Rough figures, taken from calculations and perturbed at random.

At the approximate HSE06 level, the association energy for n-type limit, EF = Ec (energy cost of separating the pair) for Li at the Be position next to Li at the Be position in wurtzite BeO (P6_3mc) is -0.47 eV.
The value we adopt for the approximate PBE0 association energy for (N(O)–H(i))••••• from N(O)•••• + H(i)• (energy cost of separating the pair) of a H interstitial defect next to N at the O position in monoclinic HfO2 (remark: the host may rearrange around N_O–H_i(+5); N_O–H_i(+5) may not be converged) is -1.05 eV.
The predicted association energy for (Ga(As)–In(Ga))• from Ga(As)• + In(Ga)× (energy cost of separating the pair) for In at the Ga position next to a Ga-on-As antisite in zinc-blende GaAs, using approximate HSE06, is -0.21 eV.
Based on approximate PBE0, the association energy for (Si(Al)–V(Al))•• from Si(Al)• + V(Al)• (energy cost of separating the pair) for a vacancy on the Al sublattice next to Si at the Al position in rhombohedral AlLaO3 (remark: the host may rearrange around Si_Al–v_Al(+2); the host may rearrange around v_Al(+1)) is estimated at about 0.24 eV.
Within approximate HSE06, the association energy for (Sc(Hf)–W(Hf))′ from Sc(Hf)′ + W(Hf)× (energy cost of separating the pair) for W at the Hf position next to Sc at the Hf position in monoclinic HfO2 comes to about 0.05 eV.
What does approximate HSE06 give for the association energy for (P(N)–P(N))× from P(N)× + P(N)× (energy cost of separating the pair) of P at the N position next to P at the N position in wurtzite GaN? 0.09 eV.
Here the association energy for (W(In)–O(i))× from W(In)•• + O(i)′′ (energy cost of separating the pair) for interstitial O next to W at the In position in ZnGaInO4 (P2/m, an ordered alloy) (remark: the host may rearrange around W_In–O_i(0)) is given by approximate HSE06 as 2.4 eV.
Approximate PBE0 | a vacancy on the Si sublattice next to Ge at the Si position in quartz (SiO2) (P3_221) (remark: Ge_Si–v_Si(-4) has rearranged away from the named sites; Ge_Si–v_Si(-4) may not be converged; Ge_Si–v_Si can rearrange into a lower defect; v_Si(-4) may not be converged) | association energy for (Ge(Si)–V(Si))′′′′ from Ge(Si)× + V(Si)′′′′ (energy cost of separating the pair) | about 0.88 eV
System: Mg on Zn's site next to interstitial Zn in wurtzite ZnO (P63mc) (remark: Mg_Zn–Zn_i(+2) has rearranged away from the named sites); functional: approximate HSE06; association energy for (Mg(Zn)–Zn(i))•• from Mg(Zn)× + Zn(i)•• (energy cost of separating the pair): -0.26 eV.
If you need the association energy for EF = Ev + Eg/2 (energy cost of separating the pair) for a vacancy on the Si sublattice next to B at the Ge position in zinc-blende SiGe (an ordered alloy), approximate HSE06 gives about -0.2 eV.
